Formula  Space group  Method  Remark  Predicted band gap [eV]
monoclinic ScTbK2O4  P2/m  ML-DFT-HSE06  4f levels left out  5.24
BaLaMgWO5N  P1  ML-DFT-HSE06  -  3.95
monoclinic Al3GaZnAs4Se  Cm  ML-DFT-HSE06  -  2.18
monoclinic AgLa5Se7S  Cc  ML-DD-r2SCANH  -  2.39
BaNd2PtS5  I4/mcm  ML-DFT-HSE06  4f levels left out  1.59
triclinic C5F10N7NaO2  P-1  ML-DFT-HSE06  -  5.06
monoclinic BaBSe3  P21/c  ML-HSE06+D3  -  2.33
rhombohedral AlMg3LiTeS4  R-3m  ML-DFT-HSE06  -  1.50
Ag2HgSnSe3Te  C2/m  ML-DFT-HSE06  -  0.24
orthorhombic titanic sulfate  Pnnm  ML-DFT-HSE06  -  3.69
triclinic Mo6La2S9  P-1  ML-DFT-HSE06  -  1.51
monoclinic CdMg4Na3OF11  Pm  ML-DFT-HSE06  -  4.50